Surrogate-model predictions

formula & theory & remark & work of separation [J/m²] \\
\hline
I4/mmm Gd$_{2}$BiO$_{2}$(001) covered by Fm$\bar{3}$m VN(100) & surrogate r²SCAN+rVV10 & - & 2.39 \\
Fd$\bar{3}$m ZrMo$_{2}$(111) covered by R$\bar{3}$m PdCoO$_{2}$(01$\bar{1}$5) & surrogate r²SCAN+rVV10 & - & 4.64 \\
P-3m1 MgCl2(0001) on P63mc GaN(0001)B & surrogate r²SCAN+rVV10 & - & 0.26 \\
Cmc2$_{1}$ Bi$_{2}$SiO$_{5}$(100) covered by Fm$\bar{3}$m ThN(100) & surrogate r²SCAN+rVV10 & this method failed a lab check: work of separation & 3.57 \\
P4/nmm Ta2Se(001) on Cmcm ScGe2(021) & surrogate r²SCAN+rVV10 & - & 0.48 \\
P63/mmc V2AlC(0001) on P-3m1 PtSe2(0001) & surrogate r²SCAN+rVV10 & - & 2.46 \\
P3$_{2}$21 SiO$_{2}$(10$\bar{1}$0) covered by Pnnm FeP$_{2}$(001) & surrogate r²SCAN+rVV10 & - & 2.98 \\
R$\bar{3}$c Zr$_{3}$O(11$\bar{2}$3) covered by I4/mcm Co$_{2}$B(101) & surrogate r²SCAN+rVV10 & - & 4.57 \\
P4$_{2}$/mbc SeO$_{2}$(100) covered by P6$_{3}$/mmc Cr$_{2}$AlC(0001) & surrogate r²SCAN+rVV10 & this method failed a lab check: work of separation & 2.92 \\
P2$_{1}$3 ZrOS(110) covered by P2$_{1}$3 RuSi(110) & surrogate r²SCAN+rVV10 & - & 1.42 \\
P2$_{1}$/c SrBiO$_{3}$(10$\bar{1}$) covered by P$\bar{6}$m2 WN(0001) & surrogate r²SCAN+rVV10 & this method failed a lab check: work of separation & 3.95 \\
C2/m Al$_{2}$O$_{3}$(100) covered by P4$_{2}$/mbc PdSe(001) & surrogate r²SCAN+rVV10 & - & 0.45 \\
P6$_{3}$mc GaN(11$\bar{2}$0) covered by P4$_{2}$/nmc HfO$_{2}$(100) & surrogate r²SCAN+rVV10 & - & 1.64 \\
Cmcm YBO3(100) on F-43m ErNiSb(110) & surrogate r²SCAN+rVV10 & - & 1.74 \\
Pnma CaTiO$_{3}$(100) covered by Fd$\bar{3}$m Ca$_{2}$Nb$_{2}$O$_{7}$(110) & surrogate r²SCAN+rVV10 & - & 0.9 \\
P63/mmc MnAs(10-10) on P6/mmm YB2(10-11) & surrogate r²SCAN+rVV10 & - & 1.96 \\
Pnma Ca$_{2}$Si(100) covered by F$\bar{4}$3m CdSe(110) & surrogate r²SCAN+rVV10 & - & 1.22 \\
I$\bar{4}$2m V$_{3}$S(110) covered by Fm$\bar{3}$m TaN(100) & surrogate r²SCAN+rVV10 & - & 3.96 \\
I4/mmm WSi$_{2}$(101) covered by C2/m CuAl(11$\bar{2}$) & surrogate r²SCAN+rVV10 & - & 2.9 \\
P4/nmm PaAs2(001) on R-3m B13C2(0001) & surrogate r²SCAN+rVV10 & - & 2.25 \\
Pnma MoGe$_{2}$(101) covered by P4$_{2}$/mnm MoO$_{2}$(001) & surrogate r²SCAN+rVV10 & - & 2.25 \\
I4/mmm Gd$_{2}$BiO$_{2}$(103) covered by Cmcm NbB(010) & surrogate r²SCAN+rVV10 & - & 2.61 \\
P$\bar{3}$m1 MgO$_{2}$H$_{2}$(0001) covered by F$\bar{4}$3m BP(111)B & surrogate r²SCAN+rVV10 & - & 0.44 \\
P-6m2 MoP(0001) on P6/mmm MgB2(10-11) & surrogate r²SCAN+rVV10 & - & 4.59 \\
P2/c InNbO4(110) on Pnnm CaCl2(110) & surrogate r²SCAN+rVV10 & - & 0.53 \\
Pnma Sr$_{2}$Ge(001) covered by R$\bar{3}$c Ti$_{2}$O$_{3}$(11$\bar{2}$0) & surrogate r²SCAN+rVV10 & this method failed a lab check: work of separation & 1.01 \\
R$\bar{3}$ MgPSe$_{3}$(0001) covered by C2/m NbTe$_{2}$(20$\bar{1}$) & surrogate r²SCAN+rVV10 & this method failed a lab check: work of separation & 0.3 \\
P$\bar{4}$2$_{1}$c Pd$_{4}$Se(100) covered by P4/mmm NbRu(111) & surrogate r²SCAN+rVV10 & - & 4.42 \\
Pnma MoGe$_{2}$(101) covered by C2/m NbTe$_{2}$(20$\bar{1}$) & surrogate r²SCAN+rVV10 & - & 1.08 \\
Fm$\bar{3}$m HfN(100) covered by Fm$\bar{3}$m Fe$_{3}$Al(100) & surrogate r²SCAN+rVV10 & - & 3.33 \\
Imma Zn$_{2}$SnO$_{4}$(001) [spinel (100)] covered by Fdd2 Sr$_{3}$As$_{4}$(110) & surrogate r²SCAN+rVV10 & - & 1.31 \\
Pnma NiSi(001) on P21/m TaS3(10-1) & surrogate r²SCAN+rVV10 & - & 1.15 \\